Estimates for ideal, clean interfaces

## Bi₂In₄S₉(100) [P2₁/m] grown on CaF₂(110) [Fm3̄m]
surrogate r²SCAN+rVV10 results
W_sep: 0.37 J/m2

## Pd(111) [Fm3̄m] grown on Pt₃Ge(211) [I4/mcm]
surrogate r²SCAN+rVV10 results
W_sep: 3.43 J/m2

## Fddd TiSi2(001) on P6/mmm TiB2(0001)
surrogate r²SCAN+rVV10 results
W_sep: 4.85 J/m2

## Pm-3m ZrRu(111) on Ibam SiS2(010)
surrogate r²SCAN+rVV10 results
remark: this method failed a lab check: work of separation
W_sep: 2.47 J/m2

## Zr₅Te₄(110) [I4/m] grown on Si₃Ge(110) [P4̄m2] [diamond structure (100)]
surrogate r²SCAN+rVV10 results
remark: this method failed a lab check: work of separation
W_sep: 1.29 J/m2

## Nb(110) [Im3̄m] grown on Ca₂Sn(100) [Pnma]
surrogate r²SCAN+rVV10 results
remark: this method failed a lab check: work of separation
W_sep: 1.46 J/m2

## Pt₂Si(112) [I4/mmm] grown on CaO(100) [Fm3̄m]
surrogate r²SCAN+rVV10 results
remark: this method failed a lab check: work of separation
W_sep: 1.13 J/m2

## P63/mmc PtSb(10-10) on R-3m RbHoO2(10-11)
surrogate r²SCAN+rVV10 results
remark: this method failed a lab check: work of separation
W_sep: 0.63 J/m2

## YB₆(110) [Pm3̄m] grown on KMgH₃(110) [Pm3̄m]
surrogate r²SCAN+rVV10 results
remark: this method failed a lab check: work of separation
W_sep: 2.18 J/m2

## KPrS₂(101̄4) [R3̄m] grown on RbTbS₂(101̄4) [R3̄m]
surrogate r²SCAN+rVV10 results
W_sep: 1.02 J/m2

## R-3m PdCoO2(0001) on Immm Nb3B4(001)
surrogate r²SCAN+rVV10 results
W_sep: 5.27 J/m2

## Al(001) on HfSiO4(101) (zircon structure)
surrogate r²SCAN+rVV10 results
remark: this method failed a lab check: a work of adhesion's change between two substrates
W_sep: 1.21 J/m2

## LuNbO₄(221̄) [C2/c] grown on Cu₂CdSiS₄(010) [Pmn2₁]
surrogate r²SCAN+rVV10 results
W_sep: 0.71 J/m2

## P63/mmc SrIn2P2(0001) on Fm-3m PbF2(111)
surrogate r²SCAN+rVV10 results
W_sep: 0.48 J/m2

## P63/mmc Ti3AlC2(0001) on Pm-3m HfRu(111)
surrogate r²SCAN+rVV10 results
W_sep: 4.59 J/m2

## P63/mmc Tb(0001) on Fm-3m ScS(100)
surrogate r²SCAN+rVV10 results
W_sep: 1.63 J/m2

## VIr₃(111) [Pm3̄m] grown on TaSi₂(0001) [P6₄22]
surrogate r²SCAN+rVV10 results
W_sep: 5.5 J/m2

## TaN(101̄0) [P6̄m2] grown on MoSe₂(0001) [P6₃/mmc]
surrogate r²SCAN+rVV10 results
remark: this method failed a lab check: work of separation
W_sep: 0.46 J/m2

## CoSn₂(110) [I4/mcm] grown on BaO(100) [Fm3̄m]
surrogate r²SCAN+rVV10 results
remark: this method failed a lab check: work of separation
W_sep: 0.82 J/m2

## LuIr₂(111) [Fd3̄m] grown on HfTe₂(0001) [P3̄m1]
surrogate r²SCAN+rVV10 results
W_sep: 1.41 J/m2

## P4/mmm FePt(101) on Fm-3m LaMg3(100)
surrogate r²SCAN+rVV10 results
W_sep: 3.03 J/m2

## HfIr₃(100) [Pm3̄m] grown on Ag₂SO₄(011) [Fddd]
surrogate r²SCAN+rVV10 results
remark: this method failed a lab check: work of separation
W_sep: 2.32 J/m2

## NbN(101̄1) [P6̄m2] grown on PdTe(101̄0) [P6₃/mmc]
surrogate r²SCAN+rVV10 results
W_sep: 2.56 J/m2

## Sc₅Ge₃(0001) [P6₃/mcm] grown on ZnGeO₃(0001) [R3̄]
surrogate r²SCAN+rVV10 results
remark: this method failed a lab check: work of separation
W_sep: 2.72 J/m2

## MgB₂(101̄1) (aluminium diboride type)–Hf(0001) interface
surrogate r²SCAN+rVV10 results
remark: this method has passed no lab check, and failed one on pairs that react
W_sep: 4.09 J/m2

## P-6m2 MoP(0001) on Pnnm FeP2(001)
surrogate r²SCAN+rVV10 results
remark: this method failed a lab check: work of separation
W_sep: 4.58 J/m2

## TaNi₂(110) [I4/mmm] grown on La₃TaO₇(110) [Cmcm]
surrogate r²SCAN+rVV10 results
remark: this method failed a lab check: work of separation
W_sep: 1.39 J/m2

## Pd₇Se₄(010) [P2₁2₁2] grown on CrO₂(110) [P4₂/mnm]
surrogate r²SCAN+rVV10 results
W_sep: 1.22 J/m2

## Rh(001) on MoC(10−11) (tungsten carbide structure)
surrogate r²SCAN+rVV10 results
remark: this method has passed no lab check, and failed one on pairs that react
W_sep: 5.21 J/m2

## HfSiO₄(100) [I4₁/amd] grown on SrCO₃(001) [Pnma]
surrogate r²SCAN+rVV10 results
W_sep: 0.56 J/m2

## P4/mmm FePt(001) on Fm-3m YP(100)
surrogate r²SCAN+rVV10 results
W_sep: 2.54 J/m2

## In(101) [I4/mmm] grown on ZrB₂(0001) [P6/mmm]
surrogate r²SCAN+rVV10 results
W_sep: 3.32 J/m2